Machine-learning estimates, not calculations

Compound; Symmetry; Case; Functional; Remark; E(-1/-2) − E_VBM [eV]
HfSiO4; I41/amd; B_Si substitutional defect immediately neighbouring one Ga atom in place of a host Hf atom; ML-HSE06; shallow levels aren't counted; 1.77